Rough figures, taken from calculations and perturbed at random.

Applied to Im-3m W(100) on top of Pnnm CaCl2(010) (remark: this method failed a lab check: work of separation), approximate r2SCAN+rVV10 gives the work of separation as about 0.75 J/m².
For I4_1/amd TaBO4(100) on top of P6_3/mmc YCuO2(11-20), the work of separation expected from approximate r2SCAN+rVV10 is 1.13 J/m².
For a Sn(100)/PbWO4(001) (scheelite structure) stack (remark: this method failed a lab check: a work of adhesion's change between two substrates), the work of separation expected from approximate r2SCAN+rVV10 is about 0.03 J/m².
The table lists the approximate r2SCAN+rVV10 work of separation for Cmcm BaZnOS(011) on top of R-3m KDyS2(0001) as 1.24 J/m².
The approximate r2SCAN+rVV10 value of the work of separation for Fm-3m Pd(100) on F-43m TiPtGe(100) (remark: this method failed a lab check: work of separation) is 3.7 J/m².
Approximate r2SCAN+rVV10 work of separation for I-4 Ti3Ge(100) on top of P2_1/c Pd7Se2(10-1): 3.94 J/m².
When I4/mmm KAgO(110) on top of P-3m1 PtS2(0001) is treated with approximate r2SCAN+rVV10, the work of separation is about 0.22 J/m².
For P3_121 Te(10-10) on top of Pca2_1 HfO2(110), we find the approximate r2SCAN+rVV10 work of separation to be about 0.49 J/m².
The approximate r2SCAN+rVV10 value of the work of separation for I4_1/a HfGeO4(001) on top of P-3m1 Pr2O2Se(0001) is 1.2 J/m².
